# Neural-network predictions (not calculations)

Co₃Gd₄HfSi₄ (I4/mmm, tetragonal) | ML-r2SCAN | C11 183 GPa
Al₂Co₄Ir₂Mg (P-4m2, tetragonal) | ML-r2SCAN | ε2^inter(1.5 eV) 27.1
Fm-3m PbTe(100) on P42/mnm ZnF2(110) | ML-r2SCAN+rVV10 with HSE06 band edges | electron barrier from ZnF₂ into PbTe -0.84 eV
Cu₂GaZr₂ (P4/mbm, tetragonal) | ML-r2SCAN | average interband ε₂ between 800 and 2500 nm 34.9
Ag₈Ba₂S₇ (P-1, triclinic) | ML-r2SCAN+rVV10 and r2SCAN | αe 1.16
Co2SGa3 (P4/mmm) | ML-r2SCAN | absorptive part ε2 of the complex permittivity for 633 nm light 14.5
Mn₃O₈Rb₃ (P4₃32, cubic), neutral oxygen vacancy | ML-r2SCAN | ΔM_tot per vacancy 1.730 μ_B
Pr2Co3B2AuO13 (P-1) | ML-r2SCAN+U | volume 10.8 A^3/atom
Be₂Na₂O₉Si₃ (Pnma, orthorhombic), calculated at 300 K | ML-r2SCAN | median vg of heat-carrying phonons 3.77 km/s
Fe₆GePt (P4/mmm, tetragonal) | ML-r2SCAN | absorption cross section per unit volume of a small sphere in water from 400 to 700 nm 16.6 μm²/μm³
Bi₂GeNaZn (Cmc2₁, orthorhombic) | ML-r2SCAN+rVV10 | C12 24 GPa
Ba₂Cd₂Cu₂Te₅ (C2/m, monoclinic) | ML-r2SCAN | pressure derivative of the band gap -10 meV/GPa